Estimated by a model fitted to DFT

[ML-r²SCAN+rVV10] Im-3m Fe(110) on P63/mmc AgAlO2(10-10) (remark: this method failed a lab check: work of separation): work of separation W_sep = 1.99 J m-2
[ML-r²SCAN+rVV10] hexagonal Re (0001)/monoclinic MoO₂ (010): work of separation W_sep = 3.33 J m-2
[ML-r²SCAN+rVV10] β-Co (111)/ε-GaSe (0001) (remark: this method failed a lab check: work of separation): work of separation W_sep = 0.73 J m-2
[ML-r²SCAN+rVV10] hexagonal Sr (0001)/hexagonal close-packed Os (101̄0): work of separation W_sep = 2.79 J m-2
[ML-r²SCAN+rVV10] CrSi2-type TaGe₂ (101̄0)/cubic YH₂ (111): work of separation W_sep = 2.02 J m-2
[ML-r²SCAN+rVV10] hexagonal TiB₂ (101̄2)/cubic TiRu (110): work of separation W_sep = 4.48 J m-2
[ML-r²SCAN+rVV10] NaCl-type InTe (100)/cubic ZrIr₃ (100): work of separation W_sep = 2.59 J m-2
[ML-r²SCAN+rVV10] face-centered cubic Au (111)/cubic Rb₂Se (111) (remark: this method failed a lab check: work of separation): work of separation W_sep = 0.45 J m-2
[ML-r²SCAN+rVV10] hexagonal TaSi₂ (101̄0)/hexagonal Hf₅Al₃N (101̄0): work of separation W_sep = 3.63 J m-2
[ML-r²SCAN+rVV10] Hf-terminated SrHfO₃ (101)/Al (001) interface (remark: this method failed a lab check: a work of adhesion's change between two substrates): work of separation W_sep = 1.48 J m-2
[ML-r²SCAN+rVV10] orthorhombic ScGe (010)/orthorhombic Na₂S₅ (011) (remark: this method failed a lab check: work of separation): work of separation W_sep = 1.84 J m-2
[ML-r²SCAN+rVV10] cubic ScPd₃ (100)/trigonal MgBr₂ (0001) (remark: this method failed a lab check: work of separation): work of separation W_sep = 0.4 J m-2
[ML-r²SCAN+rVV10] cubic Ir₃Ge₇ (110)/body-centered cubic V (110): work of separation W_sep = 4.22 J m-2
[ML-r²SCAN+rVV10] Pnma ZrGe(110) on F-43m TbNiSb(110) (remark: this method failed a lab check: work of separation): work of separation W_sep = 2.02 J m-2
[ML-r²SCAN+rVV10] Cu3Au-type NbIr₃ (100)/B2 HoHg (100): work of separation W_sep = 4.43 J m-2
[ML-r²SCAN+rVV10] R-3m HgIn(10-14) on Fd-3m Si(110) (remark: this method failed a lab check: work of separation): work of separation W_sep = 1.76 J m-2
[ML-r²SCAN+rVV10] tetragonal Co₂B (101)/orthorhombic Ca₃SiO (001) (remark: this method failed a lab check: work of separation): work of separation W_sep = 1.85 J m-2
[ML-r²SCAN+rVV10] cubic Ir (110)/tetragonal ZnGeAs₂ (110) (remark: this method failed a lab check: work of separation): work of separation W_sep = 3.69 J m-2
[ML-r²SCAN+rVV10] TiSi (110)/Na (110) interface (remark: this method has passed no lab check, and failed one on pairs that react): work of separation W_sep = 1.04 J m-2
[ML-r²SCAN+rVV10] β-Co (111)/cubic PtAl (110): work of separation W_sep = 3.23 J m-2
[ML-r²SCAN+rVV10] α-Ga (001)/face-centered cubic Rh (100): work of separation W_sep = 4.36 J m-2
[ML-r²SCAN+rVV10] P63/mmc Pm(0001) on P6/mmm HfB2(10-11): work of separation W_sep = 2.99 J m-2
[ML-r²SCAN+rVV10] cubic TiW (111) [bcc (111)]/hexagonal Zr₃Al₃C₅ (0001): work of separation W_sep = 3.27 J m-2
[ML-r²SCAN+rVV10] P63/mmc CuS(0001) on P63/m Sr3GaN3(0001) (remark: this method failed a lab check: work of separation): work of separation W_sep = 1.41 J m-2
[ML-r²SCAN+rVV10] P42/mnm V8N(110) on P4mm BaTiO3(210) (remark: this method failed a lab check: work of separation): work of separation W_sep = 2.63 J m-2
[ML-r²SCAN+rVV10] B2 HoHg (111)/tetragonal PdHg (110): work of separation W_sep = 2.45 J m-2
[ML-r²SCAN+rVV10] orthorhombic YSi (111)/orthorhombic Y₃Ge₅ (011): work of separation W_sep = 2.07 J m-2
[ML-r²SCAN+rVV10] face-centered cubic Pd (100)/tetragonal Ta₂B (001): work of separation W_sep = 5.46 J m-2
[ML-r²SCAN+rVV10] Fm-3m NbC(100) on Pm-3m TmIn3(111): work of separation W_sep = 1.64 J m-2
[ML-r²SCAN+rVV10] hexagonal LiO (0001)/trigonal Rb₂PtC₂ (101̄0): work of separation W_sep = 1.25 J m-2
[ML-r²SCAN+rVV10] hexagonal LiPd (0001)/hexagonal YB₂ (112̄0): work of separation W_sep = 3.1 J m-2
[ML-r²SCAN+rVV10] TaN (112̄0) [P6̄2m]/cubic TiC (100): work of separation W_sep = 1.3 J m-2